Output of a DFT surrogate for possibly hypothetical materials:

| compound | space group | case | method | remark | result |
|---|---|---|---|---|---|
| monoclinic EuIn(PO4)2 | C2/m | (112) surface plane | ML-r²SCAN | - | ionisation energy 7.61 eV |
| orthorhombic CaRu2H6 | Pnma | - | ML-r²SCAN | - | compression modulus 107 GPa |
| P63mc BeO(11-20) on I-42d CuInSe2(103) | - | - | ML-r2SCAN+rVV10 with HSE06 band edges | - | VBO (film relative to the substrate) -3.55 eV |
| orthorhombic Ca4Hf3Al8Ni4 | Pban | - | ML-r²SCAN | - | compression modulus 83 GPa |
| a-GeSbTeS (atomic ratio Ge:Sb:Te:S = 32:23:23:22) | - | - | ML-r2SCAN with HSE06's shift | a learned potential made the glass; this method failed a lab check | estimated Tauc gap 0.50 eV |
| CoSc3Ga2 | Pmm2 | - | ML-r²SCAN | - | formation energy from the elements -0.52 eV atom⁻¹ |
| cubic Os7Ag | Fm-3m | - | ML-r²SCAN | - | mean linear CTE at 300 K 6.5 ppm/°C |
| orthorhombic Ti15Al8Ni3Sn3 | Fmmm | - | ML-r²SCAN | - | estimated E_gap 0.00 eV |